At the ML-GW (G0W0 from r²SCAN) level, C16H16N6O8 [#5] shows a predicted Eg^dir (with SOC) of 4.85 eV.
According to ML-DFT-r2SCAN, ZrNF [#11] has a predicted Eg^dir (with SOC) of 2.48 eV.
At the ML-DFT-r2SCAN level, BiFe(YO3)2 [#148] shows a predicted Eg^dir (with SOC) of 1.55 eV.
At the ML-DFT-HSE06 level, K3SbAs2Pb6O18 [#225] shows a predicted Eg^dir (with SOC) of 3.21 eV.
According to ML-DFT-HSE06, TlThTe2Cl [#11] has a predicted Eg^dir (with SOC) of 1.91 eV.
At the ML-r²SCAN+rVV10 level, Na2TlVS4 [#2] shows a predicted Eg^dir (with SOC) of 1.74 eV.
At the ML-DFT-r2SCAN level, Ra4Sb6O19 [#197] shows a predicted Eg^dir (with SOC) of 1.52 eV.
At the ML-DFT-HSE06 level, Cu2AgHg2B3PbCl18 [#2] shows a predicted Eg^dir (with SOC) of 2.35 eV.
At the ML-DFT-HSE06 level, Te2SeSO8 [#14] shows a predicted Eg^dir (with SOC) of 4.58 eV.
At the ML-r²SCAN+rVV10 level, Fr2YAcS4 [#10] shows a predicted Eg^dir (with SOC) of 2.53 eV.
According to ML-r²SCAN+rVV10, Ba3TaP3O [#62] has a predicted Eg^dir (with SOC) of 1.44 eV.
At the ML-DFT-r2SCAN level, RbGa2F7 [Cmmm] shows a predicted Eg^dir (with SOC) of 6.09 eV.
According to ML-DFT-r2SCAN, HfPb(PO4)2 [#12] has a predicted Eg^dir (with SOC) of 4.49 eV.
At the ML-r²SCAN+rVV10 level, C10H17N5O5 [#4] shows a predicted Eg^dir (with SOC) of 4.07 eV.
According to ML-DFT-r2SCAN, AgIF4 [#15] has a predicted Eg^dir (with SOC) of 2.37 eV.
At the ML-DFT-HSE06 level, BaTa2O6 [#13] shows a predicted Eg^dir (with SOC) of 5.08 eV.
According to ML-r²SCAN+rVV10, C4H16Br6N2Pb [#58] has a predicted Eg^dir (with SOC) of 1.84 eV.
According to ML-DFT-HSE06, Rb3YBi2Se6 [#12] has a predicted Eg^dir (with SOC) of 2.05 eV.
At the ML-DFT-r2SCAN level, Ta9AsO25 [#82] shows a predicted Eg^dir (with SOC) of 3.47 eV.
At the ML-DFT-r2SCAN level, Pb4YTa3O13 [#160] shows a predicted Eg^dir (with SOC) of 2.19 eV.
At the ML-r²SCAN+rVV10 level, AgCdAlTe3 [#81] shows a predicted Eg^dir (with SOC) of 1.15 eV.
At the ML-r²SCAN+rVV10 level, NaSnSeS2 [#2] shows a predicted Eg^dir (with SOC) of 1.48 eV.
According to ML-DFT-r2SCAN, BaLa4Hf2Mg3O14 [#1] has a predicted Eg^dir (with SOC) of 4.55 eV.
At the ML-r²SCAN+rVV10 level, SmBrF2 [C2] (remark: 4f levels left out) shows a predicted Eg^dir (with SOC) of 4.94 eV.
According to ML-DFT-HSE06, Cu2HfTe3 [#12] has a predicted Eg^dir (with SOC) of 0.51 eV.
According to ML-GW (G0W0 from r²SCAN), RbYSe2 [#166] has a predicted Eg^dir (with SOC) of 4.26 eV.
According to ML-DFT-r2SCAN, Ho2SnPtO7 [#217] (remark: 4f levels left out) has a predicted Eg^dir (with SOC) of 2.52 eV.
According to ML-r²SCAN+rVV10, Re3TcS8F12 [#5] has a predicted Eg^dir (with SOC) of 1.42 eV.
According to ML-DFT-HSE06, CaLa3GeAuSe8 [#2] has a predicted Eg^dir (with SOC) of 2.02 eV.
At the ML-r²SCAN+rVV10 level, Ba2GeTe4 [#40] shows a predicted Eg^dir (with SOC) of 0.83 eV.
According to ML-DFT-r2SCAN, Ta4Si3O16 [#217] has a predicted Eg^dir (with SOC) of 4.10 eV.
At the ML-DFT-HSE06 level, Rb3ScBi2S6 [#12] shows a predicted Eg^dir (with SOC) of 2.36 eV.